Surrogate-model predictions

At the ML-HSE06 level, the v_Ga-As_Ga complex in β-gallium oxide (remark: shallow levels aren't counted) shows a (1+/2+) CTL above the VBM of 0.72 eV.
At the ML-predicted HSE06 level, the Hf_Ga-Be_In complex in IGZO (InGaZnO4) (space group P2/m, No. 10) (an ordered alloy) shows a pair binding energy (Be_In^{×} + Hf_Ga^{•} -> (Be_In–Hf_Ga)^{•}, > 0 is attractive) of 0.27 eV.
At the ML-estimated HSE06 level, Sn_i migration in bixbyite scandium oxide (+4 charge state) shows a migration barrier of 2.17 eV.
At the ML-predicted HSE06 level, Ca on Si's site next to a vacancy of N in beta-Si3N4 (space group P63/m) shows a pair binding energy (Ca_Si^{•} + v_N^{•} -> (Ca_Si–v_N)^{••}, > 0 is attractive) of 3.76 eV.
According to estimated HSE06, the Fe_i-Te_N complex in wurtzite gallium nitride (space group P63mc, No. 186) (remark: shallow levels aren't counted) has a (1+/2+) CTL above the VBM of 2.04 eV.
At the ML-predicted HSE06 level, P on Hf's site next to interstitial Mn in monoclinic HfO2 (space group P21/c) shows a pair binding energy (P_Hf′ + Mn_i^{×} -> (P_Hf–Mn_i)′, > 0 is attractive) of 1.61 eV.
At the ML-estimated HSE06 level, the P_S-In_Mo complex in molybdenite (molybdenum disulfide) (space group P63/mmc, No. 194) (remark: shallow levels aren't counted) shows a (2-/1-) CTL above the VBM of 0.52 eV.
According to surrogate HSE06, the Cl_i-Sr_Al complex in rhombohedral lanthanum aluminate has a pair binding energy (neutral defects, > 0 is attractive) of 2.12 eV.
According to estimated HSE06, the Cr_i-Fe_Al complex in alpha-alumina (space group R-3c, No. 167) has a pair binding energy (Fermi level at the conduction band minimum, > 0 is attractive) of 0.84 eV.
At the ML-estimated r2SCAN level, Cr migration by the interstitial mechanism in InP (space group F-43m) (zinc-blende, charge +2) shows a migration barrier of 0.97 eV.
According to ML-predicted HSE06, the In_Si-B_Si complex in zircon (ZrSiO4) has a pair binding energy (B_Si^{×} + In_Si^{×} -> (B_Si–In_Si)^{×}, > 0 is attractive) of 1.16 eV.
According to ML-estimated HSE06, the Te_O-Mo_Cu complex in cuprite cuprous oxide has a pair binding energy (Fermi level at the conduction band minimum, > 0 is attractive) of 0.23 eV.
At the ML-predicted HSE06 level, the In_Ge-Hf_Ge complex in hexagonal germanium dioxide shows a pair binding energy (Hf_Ge^{×} + In_Ge^{×} -> (Hf_Ge–In_Ge)^{×}, > 0 is attractive) of 0.3 eV.
At the ML-predicted r2SCAN level, B_i migration in bulk 2H-tungsten diselenide (+1 charge state) shows a migration barrier of 1.11 eV.
According to ML-HSE06, the Fe_i-Ge_In complex in bixbyite indium oxide has a pair binding energy (neutral defects, > 0 is attractive) of 0.21 eV.
According to ML-predicted HSE06, the v_O-Ge_Si complex in sinoite (disilicon dinitride oxide) has a pair binding energy (Ge_Si′′ + v_O^{×} -> (Ge_Si–v_O)′′, > 0 is attractive) of 1.83 eV.
According to surrogate HSE06, the P_O-Ca_Zr complex in ordered Hf0.5Zr0.5O2 (space group Pc, No. 7) (an ordered alloy) has a pair binding energy (Ca_Zr′′ + P_O^{•••••••} -> (Ca_Zr–P_O)^{•••••}, > 0 is attractive) of 3 eV.
At the estimated r2SCAN level, Bi migration by the vacancy mechanism in SiC (space group F-43m) (3C, on C's site, paired with a vacancy of C, charge 0) shows a migration barrier of 5.86 eV.
At the ML-HSE06 level, the N_i-N_Sb complex in cubic gallium antimonide (remark: shallow levels aren't counted) shows a (1-/1+) CTL above the VBM of 0.2 eV.
At the surrogate HSE06 level, the Se_O-Mg_Zr complex in monoclinic zirconia (remark: shallow levels aren't counted) shows a (2-/0) CTL above the VBM of 2.33 eV.
At the ML-predicted HSE06 level, P on O's site next to interstitial Li in wurtzite ZnO (space group P63mc) (remark: shallow levels aren't counted) shows a (2+/4+) CTL above the VBM of 0.03 eV.
At the ML-predicted HSE06 level, Mo_i migration in zinc blende cadmium telluride (+2 charge state) shows a migration barrier of 0.93 eV.
At the ML-predicted HSE06 level, the Co_i-P_Si complex in zircon-type hafnium silicate (remark: shallow levels aren't counted) shows a (3+/4+) CTL above the VBM of 0.47 eV.
At the estimated HSE06 level, the v_Zn-Li_Zn complex in zinc blende ZnS (remark: shallow levels aren't counted) shows a (3-/2-) CTL above the VBM of 1.63 eV.
At the surrogate HSE06 level, Fe on Al's site next to Ti on Al's site in wurtzite AlN (space group P63mc) shows a pair binding energy (Fe_Al′ + Ti_Al′ -> (Fe_Al–Ti_Al)′′, > 0 is attractive) of -0.17 eV.
At the ML-estimated HSE06 level, Ga on Si's site next to Y on Si's site in α-quartz SiO2 (space group P3221) (remark: shallow levels aren't counted) shows a (1-/0) CTL above the VBM of 1.96 eV.
According to estimated HSE06, a vacancy of O next to interstitial C in ceria (CeO2) (space group Fm-3m) has a pair binding energy (neutral defects, > 0 is attractive) of 2.02 eV.
At the ML-estimated HSE06 level, the Cu_i-v_B complex in boron nitride (BN) (space group F-43m, No. 216) (remark: shallow levels aren't counted) shows a (2-/1-) CTL above the VBM of 3.24 eV.
At the ML-predicted HSE06 level, the Mg_Ti-In_Sr complex in tetragonal strontium titanate shows a pair binding energy (In_Sr^{•} + Mg_Ti′′ -> (In_Sr–Mg_Ti)′, > 0 is attractive) of 0.12 eV.
According to surrogate HSE06, the Li_i-K_Al complex in zinc blende aluminum arsenide has a pair binding energy (Fermi level at the valence band maximum, > 0 is attractive) of 0.05 eV.
According to ML-predicted HSE06, Ag on Ge's site next to Sn on Ge's site in diamond-cubic Ge (space group Fd-3m) has a pair binding energy (neutral defects, > 0 is attractive) of 0.17 eV.
At the ML-HSE06 level, the Sr_Mg-F_O complex in magnesium oxide (MgO) (space group Fm-3m, No. 225) shows a pair binding energy (F_O^{•} + Sr_Mg^{×} + 2 e⁻ -> (F_O–Sr_Mg)′, > 0 is attractive) of 0.61 eV.